MnCr$_2$O$_7$·2H$_2$O (P2$_1$/c, No. 14) by ML-r2SCAN+rVV10 => hole mass 8.0 m_e